compound, symmetry, case, theory, energy cost of swapping two nearby atoms [eV]
orthorhombic MgInAlO4, Cmcm, "Al_Mg–Mg_Al double antisite, charge: 0", ML-r2SCAN, 0.99
tetragonal TiCrPtRh, P4mm, "Rh_Ti–Ti_Rh double antisite, charge: 0", ML-r2SCAN, 0.94
orthorhombic BiSbO2S, Pnma, "Bi_S–S_Bi double antisite, charge: 0", ML-r2SCAN, 3.46
Cd2ScTaO6, P21/c, "Sc and Ta on each other's sites, charge: 0", ML-r2SCAN, 0.61
Ru2Ag3, Pbcn, "Ru and Ag on each other's sites, charge: 0", ML-r2SCAN, 0.85
orthorhombic TaFeN2, Amm2, "Fe_Ta–Ta_Fe double antisite, charge: 0", ML-r2SCAN, 1.71
Al6Sn7, R-3m, "Al and Sn on each other's sites, charge: 0", ML-r2SCAN, 0.21
TaCuGe, Pnma, "Cu and Ta on each other's sites, charge: 0", ML-r2SCAN, 2.28